Rough figures, taken from calculations and perturbed at random

| formula | space group | case | method | remark | result |
|---|---|---|---|---|---|
| BN | F-43m | In migration by the interstitial mechanism, zinc-blende, charge +1 | approximate r2SCAN | - | migration barrier (in all three dimensions) 6.43 eV |
| wurtzite GaN | - | complex of silicon on the gallium site and interstitial hydrogen | approximate HSE06 | - | association energy for Si_Ga(+1) + H_i(+1) → Si_Ga–H_i(+2) -0.65 eV |
| diamond | - | complex of a single C vacancy and B substituting for C at nearest-neighbour separation | approximate HSE06 | - | fixed-charge binding energy for B_C(-1) + v_C(0) → B_C–v_C(-1) 1.52 eV |
| germanium | - | B on Ge's site next to S on Ge's site | approximate HSE06 | - | reaction energy gain for B_Ge(-1) + S_Ge(+1) → B_Ge–S_Ge(0) 0.26 eV |
| monoclinic ZrO2 | - | C substituting for O beside a C atom occupying an O site | approximate HSE06 | a level of C_O–C_O may be missing | neutral-state association energy 4.83 eV |
| SiO2 | - | diffusing Br interstitials carrying total charge +1, α-quartz | approximate r2SCAN | - | rate-limiting migration barrier (along [0 0 1]) 0.61 eV |
| bixbyite In2O3 | Ia-3 | C on O's site next to a vacancy of O | approximate HSE06 | C_O–v_O(+6) may not be converged; C_O(+6) may not be converged | binding energy when E_F lies at mid-gap -1.75 eV |
| α-Al2O3 | - | interstitial Cr atom with charge +3, unpaired electrons: 3 | approximate HSE06 | 1 of the search's elastic bands or relaxations gave no result, which could hide a lower path | migration barrier (along [0 0 1]) 3.47 eV |